Estimated by a model fitted to DFT

| Compound | Functional | Work of separation [J/m^2] |
|---|---|---|
| C2/m TaTe2(20-1) on P63/mmc Dy(10-11) | surrogate r2SCAN+rVV10 | 1.99 |
| orthorhombic ZnAs(010)/cubic SrTiO3(110) | surrogate r2SCAN+rVV10 | 0.73 |